These calculated values have been blurred a little, so none is exact

ferroelectric orthorhombic hafnium dioxide, C–vacancy defect pair (C_O–V_O) by approximate HSE06 -> binding energy (positive if they attract) (C_O(+1) + v_O(+2) → C_O–v_O(+3)) 1.01 eV
β-gallia (space group C2/m, #12), Zn–Zn defect pair (Zn_Ga–Zn_Ga) by approximate HSE06 -> binding energy (positive if they attract) (Zn_Ga(0) + Zn_Ga(0) → Zn_Ga–Zn_Ga(0)) 0.9 eV
rutile (titania), Al–F defect pair (Al_Ti–F_O) by approximate HSE06 (remark: sensitive to the host's soft mode) -> binding energy (positive if they attract) (Al_Ti(0) + F_O(+1) → Al_Ti–F_O(+1)) 0.4 eV
HZO (HfZrO4) (space group Pc, #7), Al–Ta defect pair (Al_Hf–Ta_Hf), ordered alloy by approximate HSE06 -> binding energy (positive if they attract) (Al_Hf(-1) + Ta_Hf(0) → Al_Hf–Ta_Hf(-1)) 0.4 eV
monoclinic ZrO2 (space group P21/c), Ge on Zr's site next to La on Zr's site by approximate HSE06 (remark: the host may rearrange around Ge_Zr–La_Zr(+1)) -> binding energy (positive if they attract) (Ge_Zr(+1) + La_Zr(0) → Ge_Zr–La_Zr(+1)) 0.36 eV
α-aluminium oxide (space group R-3c, #167), Ga–Si defect pair (Ga_Al–Si_Al) by approximate HSE06 -> binding energy (positive if they attract) (Ga_Al(0) + Si_Al(+1) → Ga_Al–Si_Al(+1)) 0.09 eV
wurtzite GaN (space group P63mc), C on N's site next to O on N's site by approximate HSE06 -> binding energy (positive if they attract) (Fermi level at the conduction band's bottom) 0.55 eV
α-quartz silicon dioxide (space group P3221, #154), Al–F defect pair (Al_Si–F_i) by approximate HSE06 (remark: Al_Si–F_i can rearrange into a lower defect; F_i can rearrange into a lower defect) -> binding energy (positive if they attract) (Al_Si(-1) + F_i(0) → Al_Si–F_i(-1)) 0.68 eV
cubic scandium(III) oxide, Al–vacancy defect pair (Al_Sc–V_Sc) by approximate HSE06 -> binding energy (positive if they attract) (Al_Sc(0) + v_Sc(0) → Al_Sc–v_Sc(0)) 0.91 eV
calcium fluoride (CaF2) (space group Fm-3m, #225), Y–F defect pair (Y_Ca–F_i) by approximate HSE06 -> binding energy (positive if they attract) (Y_Ca(+1) + F_i(0) → Y_Ca–F_i(+1)) 0.27 eV
4H-silicon carbide, N–N defect pair (N_i–N_i) by approximate HSE06 (remark: the host may rearrange around N_i–N_i(+2); N_i can rearrange into a lower defect) -> binding energy (positive if they attract) (N_i(+1) + N_i(+1) → N_i–N_i(+2)) 3.84 eV
bixbyite In2O3 (space group Ia-3), Hf on In's site next to Si on In's site by approximate HSE06 -> binding energy (positive if they attract) (Fermi level at the conduction band's bottom) 0.11 eV